At the ML-r2SCAN+rVV10 with HSE06 band edges level, the cubic SiC2N4 (111)/cubic CaS (100) interface shows a VBO (SiC2N4 − CaS) of -0.98 eV.